ML-RPBE predicts that the (201) face of Mo2Ti2N3 in #65 has an energy of nitrogen adsorption with the revised Perdew–Burke–Ernzerhof (RPBE) functional of -1.25 eV.
ML-DFT (r2SCAN) predicts that the (11-2) face of Ti4Zr2BaO13 in #12 (from the bulk band edges) has a valence band maximum below the vacuum level of 7.08 eV.
ML-DFT (r2SCAN) predicts that LiScC2O6 in #148 has a hole eff. mass of 3.5 mₑ.
ML-r²SCAN+rVV10 with HSE06 band edges gives the S vacancy (V_S) in BiLi2S3 in #2 (remark: further charges may be stable) a (0/−) acceptor level above the valence band of 1.74 eV.
ML-r²SCAN with HSE06 band edges gives N on O's site in P2Ti2O9 in Cc (remark: further charges may be stable) a (0/−) acceptor level above the valence band of 2.13 eV.
ML-r²SCAN+rVV10 with HSE06 band edges predicts that R-3m SmSI(0001) on I4/mmm Sr2ZnN2(001) (remark: 4f levels left out) has a VBO (SmSI relative to Sr2ZnN2) of -2.32 eV.
ML-r²SCAN with HSE06 band edges gives Nb3Pt on BAs(001) (remark: this method failed a lab check) a Schottky barrier Φn of 1.13 eV.
ML-DFT (r2SCAN) gives Pt2La5P in #140 a ħω_p of 2.16 eV.
an ML model of a dielectric-dependent hybrid + spin-orbit coupling gives β-Al0.75In0.25GaO3/β-Al1.5Ga0.5O3, coherently strained to (010)-oriented β-Al0.5In0.25Ga1.25O3 (remark: this method failed a lab check) a CBO (β-Al1.5Ga0.5O3 relative to β-Al0.75In0.25GaO3) of 0.92 eV.
ML-r²SCAN with HSE06 band edges predicts that Cl substituting for O (Cl_O) in OsBeLa2O6 in #14 (under the most favorable growth conditions for the defect) (remark: further charges may be stable) has a ΔHf (EF = E_VBM + Eg/2) of 2.66 eV.
ML-r²SCAN+rVV10 predicts that the (0001) surface of Ag2Sn2SbAsSe6 in P3m1 has an electron work function of 4.91 eV.
ML-DFT (r2SCAN) gives crystalline Ru3Al on amorphous HfO2 with 7 O/nm² between them (remark: a learned potential made the glass; this method failed a lab check) a metal gate effective work function of 4.86 eV.